Wherever a method is named below, the value is a machine-learned estimate of what it would give, not a calculation or measurement. Some random noise has been added.

For the first-neighbour pair formed by W occupying one Ce site and the Bi_O substitutional defect in CeO2 (Fm-3m), the binding energy (drop in energy from two distant neutral defects to one neutral pair) at the surrogate HSE06 level of theory is 1.74 eV.
Entry for a pair of adjacent defects in fluorite CeO2 comprising substitutional Pt on the Ce site and one Ta atom in an interstitial position: surrogate HSE06 binding energy (drop in energy from two distant neutral defects to one neutral pair) = 4.38 eV.
Method: surrogate HSE06; property: binding energy (neutral pair relative to its separate neutral parts, positive if bound); structure: the O vacancy paired with one Ag atom in place of a host Ge atom at nearest-neighbour distance in GeO2 (P42/mnm); value: 4.4 eV.
Note on bixbyite Sc2O3 with the As_Sc substitutional defect sitting right next to substitutional Nb on the Sc site: neutral-pair binding energy with surrogate HSE06 is 1.60 eV.
The neutral-state binding energy obtained with surrogate HSE06 for an extra Li atom on the monolayer and the Sr-on-Mo substitution in adjacent positions in the monolayer MoS2 lattice is about 2.3 eV.
Our surrogate HSE06 estimate of the pair stabilization energy (energy saved by combining two neutral defects into a neutral complex) for the 1NN complex of Ag on the Si sublattice with a single Na interstitial in 4H-SiC is 3.4 eV.
Result for interstitial Nb and the Ag_i defect in adjacent positions in the wurtzite BeO lattice, surrogate HSE06 level, pair binding energy (energy of the isolated neutral defects minus that of the neutral pair): 0.6 eV.
Modelling one Ta atom in an interstitial position paired with Li on the Sn sublattice at nearest-neighbour distance in SnO (P4/nmm) with surrogate HSE06, one finds that the binding energy (neutral pair relative to its separate neutral parts, positive if bound) is about 1.6 eV.
The surrogate HSE06 value of the pair dissociation energy (energy needed to split the neutral pair into isolated neutral defects) for a single C atom replacing O and one Zr atom in place of a host Al atom on neighbouring sites in α-Al2O3 is 4.8 eV.
Q: What is the surrogate HSE06 binding energy (neutral pair relative to its separate neutral parts, positive if bound) for an extra Pt atom between lattice sites next to Pt substituting for Sn in SnO? A: 1.0 eV.
Note on O at a site normally held by Sb directly beside the Sb vacancy in zinc-blende GaSb: binding energy (separated minus paired, all defects neutral) with surrogate HSE06 is 1.94 eV.
Turning to a complex of Ta at an interstitial site and the Sc interstitial at nearest-neighbour separation in zinc-blende ZnTe, the surrogate HSE06 binding energy (drop in energy from two distant neutral defects to one neutral pair) amounts to 0.49 eV.
Estimated binding energy (cost of moving the two defects far apart, all species neutral) for the nearest-neighbour pair of an extra Cr atom between lattice sites and the Ni interstitial in Ga2O3 (C2/m) (surrogate HSE06): 0.9 eV.
